{"compound": "Mg(0001) on Na2O(111) (antifluorite structure)", "method": "ML-r2SCAN+rVV10", "remark": "this method failed a lab check", "ideal work of separation [J/m²]": 0.30}
{"compound": "Cd(0001) on Zr-ended SrZrO3(010) (orthorhombic perovskite structure)", "method": "ML-r2SCAN+rVV10", "remark": "this method failed a lab check", "ideal work of separation [J/m²]": 0.67}
{"compound": "CrB-structured NbB(010)/Ru(0001) interface", "method": "ML-r2SCAN+rVV10", "remark": "this method failed a lab check", "ideal work of separation [J/m²]": 5.09}
{"compound": "fluorite-structured CaF2(111)/Al3Sc(111) interface", "method": "ML-r2SCAN+rVV10", "remark": "this method failed a lab check", "ideal work of separation [J/m²]": 0.44}
{"compound": "Al-terminated 211 MAX-structured Ti2AlN(0001)/Cr(110) interface", "method": "ML-r2SCAN+rVV10", "remark": "this method failed a lab check", "ideal work of separation [J/m²]": 3.65}
{"compound": "Pd(111) on TaN-ended TaN(11−21) (ε-TaN structure)", "method": "ML-r2SCAN+rVV10", "remark": "this method failed a lab check", "ideal work of separation [J/m²]": 3.58}
{"compound": "scheelite-structured PbWO4(001)/W(110) interface", "method": "ML-r2SCAN+rVV10", "remark": "this method failed a lab check", "ideal work of separation [J/m²]": 1.45}
{"compound": "SiO2(0001) (quartz type)/Sc(0001) interface", "method": "ML-r2SCAN+rVV10", "remark": "this method failed a lab check", "ideal work of separation [J/m²]": 0.43}
{"compound": "Co2Si-structured Ni2Si(210)/Ir(111) interface", "method": "ML-r2SCAN+rVV10", "remark": "this method failed a lab check", "ideal work of separation [J/m²]": 4.50}
{"compound": "Sn(100) on PdSi(111) (MnP structure)", "method": "ML-r2SCAN+rVV10", "remark": "this method failed a lab check", "ideal work of separation [J/m²]": 1.60}
{"compound": "Co(0001) on TeO2(100) (paratellurite structure)", "method": "ML-r2SCAN+rVV10", "remark": "this method failed a lab check", "ideal work of separation [J/m²]": 1.10}
{"compound": "Al(111) on Sn-ended CaSnO3(010) (orthorhombic perovskite structure)", "method": "ML-r2SCAN+rVV10", "remark": "this method failed a lab check", "ideal work of separation [J/m²]": 2.20}
{"compound": "thortveitite-structured Y2Si2O7(111)/Pt(001) interface", "method": "ML-r2SCAN+rVV10", "remark": "this method failed a lab check", "ideal work of separation [J/m²]": 1.09}
{"compound": "tugarinovite-structured MoO2(010)/Pb(001) interface", "method": "ML-r2SCAN+rVV10", "remark": "this method failed a lab check", "ideal work of separation [J/m²]": 0.52}
{"compound": "Si-terminated A15-structured Mo3Si(110)/Ir(111) interface", "method": "ML-r2SCAN+rVV10", "remark": "this method failed a lab check", "ideal work of separation [J/m²]": 4.52}
{"compound": "Pt(111) on TiSi(210) (FeB structure)", "method": "ML-r2SCAN+rVV10", "remark": "this method failed a lab check", "ideal work of separation [J/m²]": 4.55}
{"compound": "Si3N4(10−10) (β-silicon nitride type)/Cu(001) interface", "method": "ML-r2SCAN+rVV10", "remark": "this method failed a lab check", "ideal work of separation [J/m²]": 2.07}
{"compound": "rock salt-structured SrO(001)/Bi(0001) interface", "method": "ML-r2SCAN+rVV10", "remark": "this method failed a lab check", "ideal work of separation [J/m²]": 0.36}
{"compound": "cubic perovskite-structured SrMoO3(110)/Ni(001) interface", "method": "ML-r2SCAN+rVV10", "remark": "this method failed a lab check", "ideal work of separation [J/m²]": 2.33}
{"compound": "Mo-terminated A15-structured Mo3Si(001)/TiAl(101) interface", "method": "ML-r2SCAN+rVV10", "remark": "this method failed a lab check", "ideal work of separation [J/m²]": 3.80}
{"compound": "TiSi2(111) (C49 type)/Ba(110) interface", "method": "ML-r2SCAN+rVV10", "remark": "this method failed a lab check", "ideal work of separation [J/m²]": 1.77}
{"compound": "orthorhombic perovskite-structured CaTiO3(001)/Ni(111) interface", "method": "ML-r2SCAN+rVV10", "remark": "this method failed a lab check", "ideal work of separation [J/m²]": 1.31}
{"compound": "Al-terminated 211 MAX-structured Ti2AlC(0001)/Sb(0001) interface", "method": "ML-r2SCAN+rVV10", "remark": "this method failed a lab check", "ideal work of separation [J/m²]": 0.81}
{"compound": "TiAl(101) on VSi-ended V3Si(001) (A15 structure)", "method": "ML-r2SCAN+rVV10", "remark": "this method failed a lab check", "ideal work of separation [J/m²]": 3.92}
{"compound": "antifluorite-structured Li2O(111)/Al(001) interface", "method": "ML-r2SCAN+rVV10", "remark": "this method failed a lab check", "ideal work of separation [J/m²]": 0.42}
{"compound": "rock salt-structured LiF(001)/NiAl(110) interface", "method": "ML-r2SCAN+rVV10", "remark": "this method failed a lab check", "ideal work of separation [J/m²]": 0.31}
{"compound": "anti-rutile-structured Ti2N(101)/Sb(0001) interface", "method": "ML-r2SCAN+rVV10", "remark": "this method failed a lab check", "ideal work of separation [J/m²]": 1.94}
{"compound": "anti-anatase-structured Mo2N(100)/Pd(111) interface", "method": "ML-r2SCAN+rVV10", "remark": "this method failed a lab check", "ideal work of separation [J/m²]": 3.75}
{"compound": "rock salt-structured HfC(001)/Ni(001) interface", "method": "ML-r2SCAN+rVV10", "remark": "this method failed a lab check", "ideal work of separation [J/m²]": 3.36}
{"compound": "β-YF3-structured YF3(001)/Nb(110) interface", "method": "ML-r2SCAN+rVV10", "remark": "this method failed a lab check", "ideal work of separation [J/m²]": 1.01}
{"compound": "Sb(0001) on YF3(010) (β-YF3 structure)", "method": "ML-r2SCAN+rVV10", "remark": "this method failed a lab check", "ideal work of separation [J/m²]": 0.21}
{"compound": "Sn-terminated orthorhombic perovskite-structured SrSnO3(010)/Li(110) interface", "method": "ML-r2SCAN+rVV10", "remark": "this method failed a lab check", "ideal work of separation [J/m²]": 2.85}